Machine-learning estimates, not calculations

{"formula": "w-AlN", "case": "nearest-neighbour configuration of Ni at a site normally held by Al and an extra Co atom between lattice sites", "xc": "estimated HSE06", "remark": "shallow levels aren't counted", "+1/0 thermodynamic level (from VBM) [eV]": 2.32}
{"formula": "antiferrodistortive SrTiO3", "case": "carbon interstitial beside magnesium at a strontium site", "xc": "ML-predicted HSE06", "remark": "shallow levels aren't counted", "position of the 0/-1 level above the VBM [eV]": 3.12}
{"formula": "InGaZnO4", "sg": "P2/m", "case": "single Mn interstitial directly beside the Ta-on-Zn substitution, an ordered alloy", "xc": "ML-HSE06", "charge-neutral pair binding energy [eV]": 0.44}
{"formula": "CdTe", "case": "W_Cd-V_Cd pair carrying total charge -2, zinc-blende", "xc": "ML-predicted r2SCAN", "migration barrier [eV]": 1.69}
{"formula": "monoclinic HfO2", "case": "W_Hf-Cu_i pair", "xc": "ML-predicted HSE06", "remark": "shallow levels aren't counted", "thermodynamic -2/-3 level above the valence band [eV]": 5.36}
{"formula": "wurtzite GaN", "case": "Sb on Ga's site next to Y on Ga's site", "xc": "surrogate HSE06", "binding energy at E_F = the conduction band's bottom [eV]": 0.03}
{"formula": "Si", "sg": "Fd-3m", "case": "substitutional Re on the Si sublattice diffusing with a Si vacancy in charge state 0, diamond-cubic", "xc": "ML-estimated HSE06", "migration energy [eV]": 2.04}
{"formula": "α-quartz SiO2", "sg": "P3221", "case": "interstitial H next to interstitial vanadium (V, which isn't a vacancy)", "xc": "surrogate hybrid DFT (HSE06)", "E_b ((H_i-vanadium_i)^+ formed from H_i^+ + vanadium_i^0, positive = bound) [eV]": 2.64}
{"formula": "bixbyite In2O3", "case": "F at an interstitial site in the first coordination shell of As substituting for In", "xc": "ML-estimated HSE06", "remark": "shallow levels aren't counted", "+2/+1 thermodynamic level below the CBM [eV]": 2.31}
{"formula": "2H-WSe2", "case": "extra Se atom between lattice sites next to As at a site normally held by W", "xc": "ML-HSE06", "fixed-charge binding energy for As_W(+1) + Se_i(0) → As_W–Se_i(+1) [eV]": 0.1}
{"formula": "α-SnO", "sg": "P4/nmm", "case": "one Na atom in place of a host Sn atom adjacent to one B atom in place of a host Sn atom", "xc": "ML-predicted HSE06", "complex binding energy for total charge 0 [eV]": 0.67}
{"formula": "α-quartz GeO2", "sg": "P3121", "case": "Te_O-Cu_i complex", "xc": "ML-HSE06", "association energy for Te_O(+1) + Cu_i(+1) → Te_O–Cu_i(+2) [eV]": 0.17}
{"formula": "baddeleyite (ZrO2)", "case": "Li on Zr's site next to Si on Zr's site", "xc": "ML-HSE06", "pair binding energy at total charge -3 [eV]": 0.9}
{"formula": "zinc-blende GaAs", "sg": "F-43m", "case": "B substituting for Ga paired with a single K atom replacing Ga at nearest-neighbour distance", "xc": "ML-predicted HSE06", "defect-pair binding energy for B_Ga(0) + K_Ga(-1) → B_Ga–K_Ga(-1) [eV]": 0.57}
{"formula": "alpha-Al2O3", "sg": "R-3c", "case": "Br in place of one O atom paired with substitutional C on the Al sublattice", "xc": "ML-predicted HSE06", "pair binding energy at total charge +1 [eV]": 1.55}
{"formula": "C", "sg": "Fd-3m", "case": "Te_C–V_C complex carrying total charge -2, diamond-cubic", "xc": "ML-estimated r2SCAN", "energy barrier for diffusion (excluding formation) [eV]": 9.95}
{"formula": "cubic Y2O3", "sg": "Ia-3", "case": "substitutional Cl on the O site next to a single Na atom replacing Y", "xc": "ML-estimated HSE06", "binding energy (positive if they attract) (Fermi level at mid-gap) [eV]": 1.36}
{"formula": "β-Ga2O3", "case": "carbon at an oxygen site next to yttrium substituting for gallium", "xc": "estimated HSE06", "remark": "shallow levels aren't counted", "+3/+2 thermodynamic level (from VBM) [eV]": 2.27}
{"formula": "zircon (ZrSiO4)", "case": "Nb on Si's site next to Ta on Si's site", "xc": "ML-estimated HSE06", "charge-neutral pair binding energy [eV]": 0.73}
{"formula": "4H-SiC", "sg": "P63mc", "case": "extra, interstitial copper atom beside tungsten at a carbon site", "xc": "estimated HSE06", "binding energy (positive if they attract) (W_C(0) + Cu_i(0) → W_C–Cu_i(0)) [eV]": 1.29}
{"formula": "rhombohedral LaAlO3", "sg": "R-3c", "case": "nearest-neighbor pair of W on the Al site and Si on the La site", "xc": "estimated HSE06", "binding energy of the +3 complex [eV]": 0.36}
{"formula": "bulk 2H-MoS2", "case": "phosphorus substituting for sulfur beside sodium substituting for molybdenum", "xc": "surrogate HSE06", "binding energy in the neutral charge state [eV]": 1.22}
{"formula": "BN", "sg": "F-43m", "case": "substitutional P on the B sublattice paired with a F interstitial", "xc": "ML-predicted HSE06", "remark": "shallow levels aren't counted", "transition level for +1/-1 relative to the VBM [eV]": 4.84}
{"formula": "ZnSe", "sg": "F-43m", "case": "vacancy-mediated silicon diffusion, zinc-blende, on Zn's site, paired with a vacancy of Zn, charge 0", "xc": "ML-estimated r2SCAN", "migration barrier [eV]": 1.9}
{"formula": "GaSb", "sg": "F-43m", "case": "interstitial Ti diffusion, zinc-blende, charge +2", "xc": "ML-estimated r2SCAN", "migration enthalpy [eV]": 1.23}
{"formula": "ZnTe", "sg": "F-43m", "case": "La_Zn–V_Zn pair in the -1 charge state, zinc-blende", "xc": "ML-r2SCAN", "migration barrier [eV]": 1.63}
{"formula": "wurtzite BeO", "sg": "P63mc", "case": "niobium substituting for beryllium next to yttrium replacing a beryllium atom", "xc": "ML-HSE06", "binding energy, neutral complex from neutral partners [eV]": 2.53}
{"formula": "hafnon, HfSiO4", "case": "nearest-neighbour pair of a single Ta atom replacing Si and one Al atom in place of a host Si atom", "xc": "estimated HSE06", "remark": "shallow levels aren't counted", "E_C − ε(-1/-2) [eV]": 1.05}
{"formula": "hexagonal La2O3", "sg": "P-3m1", "case": "C on La's site next to Hf on La's site", "xc": "ML-predicted HSE06", "binding energy (positive if they attract) (C_La(-3) + Hf_La(+1) → C_La–Hf_La(-2)) [eV]": 0.98}
{"formula": "Hf0.5Zr0.5O2 in hafnia's polar orthorhombic form, with Hf and Zr in alternate (001) planes", "case": "nearest-neighbour pair of the C_i defect and the H_i defect", "xc": "estimated HSE06", "remark": "shallow levels aren't counted", "position of the +1/-1 level above the VBM [eV]": 3.36}
{"formula": "beta-Si3N4", "sg": "P63/m", "case": "V_N vacancy beside Cd on the Si site", "xc": "ML-predicted HSE06", "remark": "shallow levels aren't counted", "thermodynamic charge transition level (-1/-2) from the valence band [eV]": 4.35}
{"formula": "bulk 2H-WS2", "case": "Ag substituting for W next to substitutional Mo on the W sublattice", "xc": "estimated HSE06", "binding energy of the neutral pair [eV]": -0.01}